Estimates, from a fitted model

# ML-estimated photoelectric work function [eV]
AuBi 4.36
Ga4Se3 (space group No. 58) 4.58
Ti0.75Hf0.25C0.982 4.29
La0.16Ca0.84B6 (space group Pm-3m) 2.74
NiPdO2 (space group No. 166) 5.23
Lu0.96Y0.04B5.86 4.86
SmZn6 4.19
TiGe 4.20
Sm1.8Nd0.2CdGe2 (space group No. 127) 3.71
RbHf 2.05
Te0.01P0.99 (space group Cmce) 4.26
NbCd3Rh 4.32
SiSeS 5.22
La3CuBiSe7 4.65
BaO6 4.87
LaInH6NCl3 (space group Pm-3m) 4.57
Nb2AsS4 5.11
CaZn2SbO4 4.64
Hf0.2Nb0.8B2 4.44
Lu5Pd (space group Pnma) 3.26
InBiSe2S 5.19
Au0.9Ni0.1 5.16
CuSr 2.66
La0.97Lu0.03C0.91 2.53